Estimated by a model fitted to DFT

* monoclinic HfO2, defect pair of As substituting for O and Y substituting for Hf: ML-HSE06 (remark: shallow levels aren't counted) (1+/2+) level relative to the valence band maximum 2.34 eV